Estimates, from a fitted model

For each compound: ML-estimated c-axis lattice constant [ångströms]; ML-estimated highest phonon frequency [cm-1]
Ba3GdRu1.92Pd0.08O9 [P63/mmc, No. 194] | 15.2 770
YbCoSiNi3 [P6/mmm] | 4.23 380
GdTeNO3 [P4/nmm, No. 129] | 8.3 970
K3YSi2O7 [P63/mcm, No. 193] | 13.7 990
intermetallic Al3Co0.2Cu1.8 [P-3m1, No. 164] | 6.9 360
Al2BiSb0.95As0.05 [I-42d, No. 122] | 11.7 340
ZrTiGeC [P63/mmc, No. 194] | 14.0 580
erbium indium germanide ErInGe4 [P6/mmm, No. 191] | 7.7 220
sodium barium gallium phosphide Na3Ba3GaP4 [P63mc, No. 186] | 7.8 310
calcium cerium iodide Ca3Ce5I [P63/mcm, No. 193] | 9.5 170
potassium calcium bromide K3CaBr5 [I4/mcm, No. 140] | 11.7 190
K2In2B2O7 [P321, No. 150] | 10.5 1300
rubidium mercury chloride Rb4HgCl6 [R-3c, No. 167] | 15.0 230
MgH (magnesium monohydride) [P42/mmc, No. 131] | 4.80 970
intermetallic Ga9Ru8Tb26 [P4/mbm, No. 127] | 9.1 210
Cd8Bi8SI [P4, No. 75] | 8.5 210
potassium vanadium gallium oxide K9V8Ga3O29 [P-3c1, No. 165] | 8.2 970
intermetallic Ti4Al3 [P6/mmm, No. 191] | 4.67 450
rubidium yttrium tungsten oxide RbYW2O8 [P-3m1, No. 164] | 9.4 940
intermetallic SmMgNi [P-62m, No. 189] | 3.87 250
LuFePO [P4/nmm, No. 129] | 8.5 580
yttrium scandium selenide YScSe3 [P63cm, No. 185] | 11.9 260
Er4Si7 [R-3m] | 11.1 390
intermetallic Zn0.95Cd0.05Bi [P63mc, No. 186] | 10.9 170
Nd1.26Eu0.74Be2GeO7 [P-421m, No. 113] | 5.3 940
TlCl0.97Br0.03O3 [R3m, No. 160] | 9.9 930
SrMn2(AsTe4)2 [R-3, No. 148] | 19.6 230
calcium praseodymium cobalt oxide CaPrCoO4 [I4/mmm, No. 139] | 13.0 680
Cs2Ge3 [I-4m2] | 12.4 260
NdAgSO [P4/nmm, No. 129] | 9.1 450
P2SrV2 [I4/mmm, No. 139] | 13.5 380
intermetallic DyCu3Al9 [R32, No. 155] | 12.2 360